Surrogate-model predictions

[ML-predicted r2SCAN+rVV10] trigonal SiTe2(0001)/monoclinic TaS3(10-1) interface: work per unit area to separate the interface into two free surfaces = 0.22 J/m²
[ML-predicted r2SCAN+rVV10] orthorhombic CsPbBr3(010)/tetragonal Bi2O2Te(103) interface: work per unit area to separate the interface into two free surfaces = 0.49 J/m²
[ML-predicted r2SCAN+rVV10] tetragonal TiSb2(112)/cubic NiMnSb(111) interface: work per unit area to separate the interface into two free surfaces = 2.36 J/m²
[ML-predicted r2SCAN+rVV10] Pm-3m ScF3(110) on P4mm BaTiO3(110): work per unit area to separate the interface into two free surfaces = 2.33 J/m²
[ML-predicted r2SCAN+rVV10] Pm-3m TiRe(110) on Fd-3m ZrW2(110): work per unit area to separate the interface into two free surfaces = 5.55 J/m²
[ML-predicted r2SCAN+rVV10] cubic Si(100)/tetragonal Sm2O2Te(102) interface: work per unit area to separate the interface into two free surfaces = 1.56 J/m²
[ML-predicted r2SCAN+rVV10] tetragonal Cr5B3(001)/hexagonal Nb3Te4(10-10) interface: work per unit area to separate the interface into two free surfaces = 2.84 J/m²
[ML-predicted r2SCAN+rVV10] Y(0001)/Li3PO4(010) interface (remark: this method failed a lab check: a work of adhesion's change between two substrates): reversible work per unit area to separate the interface into two free surfaces = 0.78 J/m²
[ML-predicted r2SCAN+rVV10] cubic Nb3Sn(100)/cubic K2Se(110) interface (remark: this method failed a lab check: work of separation): work per unit area to separate the interface into two free surfaces = 1.2 J/m²
[ML-predicted r2SCAN+rVV10] cubic GeTe(110)/cubic BeSe(110) interface: work per unit area to separate the interface into two free surfaces = 0.26 J/m²
[ML-predicted r2SCAN+rVV10] hexagonal MoN(10-10)/tetragonal PbTiO3(100) interface (remark: this method failed a lab check: work of separation): work per unit area to separate the interface into two free surfaces = 2.21 J/m²
[ML-predicted r2SCAN+rVV10] monoclinic Ni3Sn4(100)/orthorhombic ZrSi(111) interface: work per unit area to separate the interface into two free surfaces = 3.05 J/m²